# Estimates from a network trained on simulations (not calculations)

LuBO3 (I4/mcm) / ML-r²SCAN shifted to the HSE06 gap / refractive index at 589 nm (across c) 1.84